Estimates, from a fitted model

# ML-estimated melting point [kelvins]
Ca2Pd7, 1618
GdS0.9566Br0.0503O0.015, 2487
CsLaO2, 1919
CuGe, 735
CeSn2 (P6/mmm, No. 191), 1551
Ba3Zn2Br10, 903
K3GdI6, 859
Tl3AsO4, 821